Properties predicted by machine learning.

Compound; Space group; Case; Theory; Remark; Result
CaF2; Fm-3m; O on F's site, in the growth that favours it most; ML-r2SCAN with HSE06 band edges; further charges may be stable; formation energy with the Fermi level at midgap 1.1 eV
Sb2SiS5; No. 18; nitrogen replacing sulfur (NS), growth conditions giving the lowest defect formation energy; ML-r2SCAN+rVV10 with HSE06 band edges; further charges may be stable; formation energy with the Fermi level at midgap 2.0 eV
HgIn2Se4; P21/m; Hg on In's site, in the growth that favours it most; ML-r2SCAN with HSE06 band edges; further charges may be stable; formation energy with the Fermi level at midgap 0.5 eV
Sr3Al3Ge2SbO14; No. 150; nitrogen replacing oxygen (NO), growth conditions giving the lowest defect formation energy; ML-r2SCAN with HSE06 band edges; further charges may be stable; formation energy with the Fermi level at midgap 3.3 eV
Cs2PdS; No. 194; interstitial carbon (C_i); an ML model of the study of a defect (r2SCAN, against HSE06's band edges); further charges may be stable; ΔEf of the defect at midgap under optimal growth conditions for its formation 3.6 eV
skutterudite IrAs3; -; silicon replacing arsenic (SiAs), growth conditions giving the lowest defect formation energy; ML-r2SCAN with HSE06 band edges; further charges may be stable; formation energy with the Fermi level at midgap -0.5 eV
CsErZnTe3; No. 63; tellurium-site vacancy (VTe), growth conditions giving the lowest defect formation energy; ML-r2SCAN+rVV10 with HSE06 band edges; further charges may be stable; formation energy with the Fermi level at midgap 1.7 eV
Mg2Ga6O11; Pnnm; interstitial Ga, in the growth that favours it most; ML-r2SCAN with HSE06 band edges; further charges may be stable; formation energy with the Fermi level at midgap 0.2 eV
Cs3Tl3TcIr2F18; No. 158; fluorine-site vacancy (VF), growth conditions giving the lowest defect formation energy; ML-r2SCAN with HSE06 band edges; further charges may be stable; formation energy with the Fermi level at midgap 1.3 eV
Ba6SnSb4O18; No. 166; fluorine replacing oxygen (FO), growth conditions giving the lowest defect formation energy; ML-r2SCAN with HSE06 band edges; further charges may be stable; formation energy with the Fermi level at midgap -0.3 eV
alpha-MgSO4; -; cobalt replacing magnesium (CoMg), growth conditions giving the lowest defect formation energy; ML-r2SCAN with HSE06 band edges; further charges may be stable; formation energy with the Fermi level at midgap 0.2 eV
GeS2; No. 122; bismuth replacing germanium (BiGe), growth conditions giving the lowest defect formation energy; ML-r2SCAN with HSE06 band edges; further charges may be stable; formation energy with the Fermi level at midgap 1.5 eV
Cu2ZnGeS4; No. 82; interstitial hydrogen (H_i); an ML model of the study of a defect (r2SCAN+rVV10, against HSE06's band edges); further charges may be stable; ΔEf of the defect at midgap under optimal growth conditions for its formation 1.9 eV
HfO2; No. 14; silicon replacing hafnium (SiHf), growth conditions giving the lowest defect formation energy; ML-r2SCAN with HSE06 band edges; further charges may be stable; formation energy with the Fermi level at midgap 3.1 eV
Mg2GaSbN4; Pmn21; interstitial H, in the growth that favours it most; ML-r2SCAN with HSE06 band edges; further charges may be stable; formation energy with the Fermi level at midgap 0.6 eV
CaCuP; P63/mmc; S on P's site, in the growth that favours it most; ML-r2SCAN with HSE06 band edges; further charges may be stable; formation energy with the Fermi level at midgap 1.9 eV